Estimates, from a fitted model

Columns: ML-estimated bandgap [eV]; ML-estimated melting temperature T_m [K]
Cs2AgBiI0.3Br5.7 = 2.2 814
BaCu1.75Ag0.25SiSe4 = 2.5 1207
K2Ag3Sb3Se7 = 1.6 786
LiAu(BrO3)4 = 2.8 502
S3Ti0.86Zr0.14 [P21/m, No. 11] = 1.1 1288
Tm1.8Nd0.2TeO2 [P-3m1, No. 164] = 2.1 2174
Al0.23In0.77CuSe2 = 1.3 1249
AlAs0.95P0.05 = 2.2 1881
NaTa3(FeO3)4 = 2.0 1647
Ga2SiAg2Se6 = 2.3 1053
Na2Mo0.9Cr0.1O4 = 4.1 1104
BaSr1.4Ca0.6N2 [P-3m1, No. 164] = 1.7 1377
CsScSe2 = 2.4 1575
YHSeO5 = 5.0 1078
Nd4(SnS4)3 = 1.5 1498
Mg0.93Zn2.022Ga0.024Al0.024O3 [P63mc, No. 186] = 3.9 2061
Mn0.92Co2.08TeO6 = 2.0 1546
GeLi2PbSe4 = 1.7 1020
K2La2Sb1.94As0.06Te9 = 0.73 1012
InCuSO2 = 1.4 1189
Na2PtCl4 = 2.1 710
RbNi2Te3 = 0.35 1071
CrSI = 1.2 1150
Ga2GePb0.94In0.06Se6 = 2.0 989
Cu3Te(OH)6Cl2 = 2.8 697
BiOCl0.33Br0.67 [P4/nmm, No. 129] = 2.8 911
Cu2MoCrSe4 = 0.69 1213
Cu0.97Ag0.03In5S8 = 1.3 1318
Rb0.94K0.06F [Fm-3m, No. 225] = 10.0 1024
Rb3Gd2I9 = 3.3 910
Sr0.5Ba0.5TcO3 = 1.1 2010
CsCe2Cu3Se5 = 1.4 1399